Properties predicted by machine learning for possibly hypothetical materials:

amorphous Co72B20Ni8 by ML-r²SCAN (remark: a learned potential made the glass) => ρ 8.4 g/cm³